Mg2MoO5 (space group No. 11) by ML-r2SCAN -> binding energy of the hole polaron 358 meV
Y3Al5O12 (yttrium aluminum garnet) (space group No. 230) by ML-r2SCAN -> binding energy of the hole polaron 367 meV
CdSc4As4S (space group No. 160) by ML-r2SCAN -> binding energy of the hole polaron 19.5 meV
GdTaO4 (gadolinium tantalate) (space group No. 15) by ML-r2SCAN -> binding energy of the hole polaron 289 meV
YGe2TaO8 (space group No. 6) by ML-r2SCAN -> binding energy of the hole polaron 376 meV
LaAgSeS (space group No. 4) by ML-r2SCAN -> binding energy of the hole polaron 37 meV
MgI2 (space group R-3m) by ML-r2SCAN+rVV10 and r2SCAN -> binding energy of the hole polaron 83 meV
KIn6As5Te2 (space group No. 2) by ML-r2SCAN -> binding energy of the hole polaron 12.2 meV
ScGd(BO3)2 (space group No. 148) by ML-r2SCAN -> binding energy of the hole polaron 316 meV
PbZrO4 (space group I41md) by ML-r2SCAN -> binding energy of the hole polaron 204 meV
SrPrAgSe2S (space group No. 63) by ML-r2SCAN -> binding energy of the hole polaron 47 meV
Ca2AuP (space group No. 166) by ML-r2SCAN -> binding energy of the hole polaron 34 meV
ScAl2N3 (space group No. 8) by ML-r2SCAN -> binding energy of the hole polaron 191 meV
Mg5H5I2Br3 (space group No. 127) by ML-r2SCAN+rVV10 and r2SCAN -> binding energy of the hole polaron 152 meV
ScY(BO3)2 (space group Pma2) by ML-r2SCAN -> binding energy of the hole polaron 370 meV
InCl3 (indium(III) chloride) (space group No. 12) by ML-r2SCAN+rVV10 and r2SCAN -> binding energy of the hole polaron 147 meV
Sr2Al3B5C7 (space group No. 16) by ML-r2SCAN -> binding energy of the hole polaron 57 meV
KPS2 (space group No. 15) by ML-r2SCAN+rVV10 and r2SCAN -> binding energy of the hole polaron 92 meV
GeBr2 (germanium dibromide) (space group No. 2) by ML-r2SCAN+rVV10 and r2SCAN -> binding energy of the hole polaron 73 meV
CuCrSnSe4 (space group Imma) by ML-r2SCAN -> binding energy of the hole polaron 9.5 meV
half-Heusler lithium magnesium nitride by ML-r2SCAN -> binding energy of the hole polaron 185 meV
YFe3O6 (space group No. 206) by ML-r2SCAN -> binding energy of the hole polaron 218 meV
SrGa2SeS3 (space group Fddd) by ML-r2SCAN -> binding energy of the hole polaron 64 meV
ScBr3 (scandium tribromide) (space group No. 12) by ML-r2SCAN+rVV10 and r2SCAN -> binding energy of the hole polaron 98 meV
Ca2Sb2O7 (calcium pyroantimonate) (space group No. 12) by ML-r2SCAN -> binding energy of the hole polaron 331 meV
YBiS3 (space group No. 11) by ML-r2SCAN+rVV10 and r2SCAN -> binding energy of the hole polaron 59 meV
SnAsO3F (space group No. 14) by ML-r2SCAN+rVV10 and r2SCAN -> binding energy of the hole polaron 205 meV
GaIn2N3 (space group No. 8) by ML-r2SCAN -> binding energy of the hole polaron 62 meV
Ca2OTe (space group No. 122) by ML-r2SCAN -> binding energy of the hole polaron 92 meV
GaTaO4 (gallium tantalate) (space group No. 60) by ML-r2SCAN -> binding energy of the hole polaron 318 meV
BaZn3O4 (space group Cm) by ML-r2SCAN -> binding energy of the hole polaron 215 meV
CdAlSbSe (space group R3m) by ML-r2SCAN+rVV10 and r2SCAN -> binding energy of the hole polaron 12.4 meV